# Predictions of a model fitted to DFT for possibly hypothetical materials

ML-DFT-r2SCAN run on (10-11)-oriented YAgAl4Ge2 surface (R-3m) finished: H2O adsorption energy (r2SCAN) = -0.91 eV
an ML model of the study of adsorption in HSE06 (starting from r2SCAN's structures) run on (2-1-19)-oriented Zr12Au6Sn surface (R3) finished: ΔE_ads(CH3) at the HSE06 level = -0.43 eV
ML-RPBE run on (112)-oriented Nb18N19 surface (Pmm2) finished: RPBE adsorption energy of H = -0.71 eV
ML-RPBE run on (110)-oriented ErNiH3 surface (Pm-3m) finished: RPBE adsorption energy of H = -0.40 eV
ML-RPBE run on La3GaO6 (Cmc21), (100) surface finished: RPBE adsorption energy of H = 0.47 eV
an ML model of the study of adsorption in HSE06 (starting from r2SCAN's structures) run on (11-22)-oriented Hf3Nb6C8 surface (P-31m) finished: H adsorption energy (HSE06) = -0.75 eV
ML-DFT-r2SCAN run on Dy3Ni3Ca (Cmcm), (021) surface finished: H adsorption energy (r2SCAN) = -0.88 eV
ML-DFT-r2SCAN run on Pd2Cu (C2/c), (001) surface finished: OH adsorption energy (r2SCAN) = 0.31 eV
ML-RPBE run on Ru10GeB3 (Fm-3m), (111) surface finished: RPBE adsorption energy of S = -1.95 eV
ML-RPBE run on (01-12)-oriented KHf4N5 surface (R-3m) finished: RPBE adsorption energy of Cl = -2.38 eV
ML-DFT-r2SCAN run on CaTlI3 (Cmcm), (010) surface finished: H adsorption energy (r2SCAN) = 1.60 eV
ML-RPBE run on (100)-oriented Tl3AlO surface (Pnma) finished: RPBE adsorption energy of H = 0.30 eV
ML-RPBE run on (010)-oriented AgBa3Te6 surface (Cm) finished: RPBE adsorption energy of O = 0.89 eV
ML-RPBE run on (0001)-oriented Y2Re3Ga surface (P63/mmc) finished: RPBE adsorption energy of H = -0.58 eV
ML-RPBE run on (0001)-oriented YMn4Se8 surface (R-3m) finished: RPBE adsorption energy of N = 1.37 eV
an ML model of the study of adsorption in HSE06+D4 (starting from r2SCAN's structures) run on (100)-oriented Pd2GeP surface (Pbca) finished: HSE06-D4 adsorption energy of OH = -0.32 eV
an ML model of the study of adsorption in HSE06 (starting from r2SCAN's structures) run on (0001)-oriented Re3Ir surface (P63/mmc) finished: O adsorption energy (HSE06) = -1.00 eV
ML-RPBE run on (11-26)-oriented Y4SeS2 surface (R-3m) finished: RPBE adsorption energy of H = -0.94 eV
ML-RPBE run on (210)-oriented SrMgCu4 surface (F-43m) finished: RPBE adsorption energy of C = 2.88 eV
ML-RPBE run on (114)-oriented LaSi2Ge2 surface (I4/mmm) finished: CO adsorption energy (RPBE) = -0.44 eV
ML-RPBE run on (132)-oriented Zr4Ti8Zn3In2 surface (Cmm2) finished: RPBE adsorption energy of H = -1.13 eV
ML-DFT-r2SCAN run on (211)-oriented Sc5Ga2Bi surface (I4/mcm) finished: H adsorption energy (r2SCAN) = -1.32 eV
an ML model of the study of adsorption in HSE06+D4 (starting from r2SCAN's structures) run on (221)-oriented MnFeBe2 surface (Fm-3m) finished: HSE06-D4 adsorption energy of OH = -1.54 eV
ML-DFT-r2SCAN run on (10-10)-oriented AgGa surface (P-6m2) finished: H2O adsorption energy (r2SCAN) = -0.31 eV
ML-RPBE run on La2In2Si2As (R-3m), (01-15) surface finished: RPBE adsorption energy of H = -0.16 eV
an ML model of the study of adsorption in HSE06+D4 (starting from r2SCAN's structures) run on Au2RuSe3 (C2/m), (111) surface finished: adsorption energy ΔE_H calculated with HSE06+D4 = -0.49 eV
an ML model of the study of adsorption in HSE06+D4 (starting from r2SCAN+rVV10's structures) run on (100)-oriented VW4 surface (C2/m) finished: HSE06-D4 adsorption energy of CO = -2.84 eV
ML-DFT-r2SCAN run on Nb3Ge (P42/n), (100) surface finished: F adsorption energy (r2SCAN) = -2.43 eV
an ML model of the study of adsorption in HSE06 (starting from r2SCAN's structures) run on (110)-oriented SmIn4Nb4 surface (I4/mmm) finished: ΔE_ads(CO) at the HSE06 level = -2.28 eV
an ML model of the study of adsorption in HSE06+D4 (starting from r2SCAN's structures) run on (001)-oriented Mg5Si surface (C2/m) finished: adsorption energy ΔE_H calculated with HSE06+D4 = -0.21 eV
ML-BEEF-vdW, on RPBE's structures run on (010)-oriented HfZnSi2 surface (P2/m) finished: N adsorption energy (BEEF-vdW) = -0.66 eV
an ML model of the study of adsorption in HSE06+D4 (starting from r2SCAN's structures) run on (001)-oriented W2VAu2Si5 surface (Pmmn) finished: adsorption energy ΔE_O calculated with HSE06+D4 = 1.62 eV